Estimates only: a machine-learned model predicted what each named method would give, and no value below is a calculation or measurement. Some random noise has been added.

Note on a complex of one vacancy and two As on adjoining lattice sites in Si-I with one scandium atom in an interstitial position attached (remark: all defects neutral): binding energy of the added interstitial with ML-predicted HSE is about 3.44 eV.
The interface segregation energy (referenced to the dopant inside the semiconductor, negative if the best interface site attracts it) for the Gd3Si5/Si(110) heterointerface hosting interstitial nitrogen (remark: an idealized interface), according to ML-predicted r²SCAN, is -2.94 eV.
Within ML-predicted HSE, the E_b (> 0 is attractive) for neutral pair from neutral constituents for the complex formed by Co on a lattice site and P on a lattice site in α-germanium comes to 1.84 eV.
The table lists the ML-predicted r²SCAN interface segregation energy (lowest-energy interface site minus semiconductor bulk site) for tantalum at an interstitial site at the interface that SiGe(100) forms with ScB2 (remark: an idealized interface) as about -2.62 eV.
The short answer is that the ML-predicted HSE E_b (isolated defects minus complex) for neutral pair from neutral constituents for the complex formed by a Mo interstitial defect and a substitutional Cl impurity at the P site in zinc-blende gallium phosphide is 0.17 eV.
System: an extra cobalt atom between lattice sites at the junction of Mo3Ge and Si(100) (remark: an idealized interface); functional: ML-predicted r²SCAN; solute segregation energy (energy with the dopant at its preferred interface site less that with it in the semiconductor): -2.1 eV.
This section concerns RuAl(110) on Sr-terminated orthorhombic perovskite-structured SrHfO3(101) with nitrogen at 0.70 monolayer coverage between them (remark: not checked against measurements), whose separation energy per unit area (after relaxation, impurity kept on the side that minimizes the energy) in ML-predicted r²SCAN is about 0.6 J/m².
For the binding energy (positive if they attract) (between neutral defects) of the Hf-Li pair (Hf_i–Li_Ge) in diamond-cubic Ge (Fd-3m), ML-predicted HSE yields 2.5 eV.
In ML-predicted r²SCAN+rVV10, the film-substrate work of separation (including relaxation, with the impurity remaining on the surface where it is more stable) associated with an interface holding 7.5 atoms/nm² of hydrogen between Au(111) and MnP-structured NiGe(011) (remark: this method has passed no lab check, and failed one on pairs that react) is 1.11 J/m².
Here the binding energy Eb (neutral defects, > 0 is attractive) for the (Zn_Ga–Zr_Ga) defect complex in wurtzite gallium nitride is given by ML-predicted HSE as 3.2 eV.
[ML-predicted HSE] The binding energy (positive if they attract) (between neutral defects) for Ga on Si's site next to Ru on Si's site in diamond cubic Si (Fd-3m) is 0.2 eV.
The entry for a pair made of interstitial Pd and a C dopant on a Zn site in zincblende zinc monoselenide (F-43m, no. 216) records the ML-predicted HSE E$_{bind}$ (neutral pair from neutral constituents, isolated defects minus complex) as 2.2 eV.
Estimated neutral-interstitial binding energy for an extra ruthenium atom between lattice sites bound to a monovacancy with one Sb substituted in its first shell in silicon (ML-predicted HSE): 3.4 eV.
At the ML-predicted r²SCAN level, the best-site segregation energy for a single manganese interstitial where Ti3Rh5 (relaxed from COD 1523696) meets Si(111) (remark: an idealized interface) is -1.3 eV.
Evaluating the binding energy of the complex (neutral defects, > 0 is attractive) for the Si_As–Pd_i complex in CuAu-type In0.5Ga0.5As (ordered alloy) with ML-predicted HSE gives 1.08 eV.
For Au(001) deposited over 11.8 atoms/nm² of phosphorus on rutile-structured IrO2(100) (remark: not checked against measurements), ML-predicted r²SCAN gives the relaxed adhesion energy (work per area to split the interface, minimized over which surface keeps the impurity) as 0.9 J/m².
We consider Ni(001) in contact with N-terminated TaN(11-21) (ε-TaN type) across an interface containing titanium at 3/4 monolayer coverage (remark: this method has passed no lab check, and failed one on pairs that react), for which the ML-predicted r²SCAN+rVV10 work of adhesion (energy per area to part the interface into relaxed surfaces, leaving the impurity where the energy is lower) is about 4.5 J/m².
Here the interstitial trapping energy (energy before capture minus energy after, neutral charge states throughout) for an interstitial chromium atom bound to a single Sn4V defect in α-Ge is given by ML-predicted HSE as about 2.3 eV.
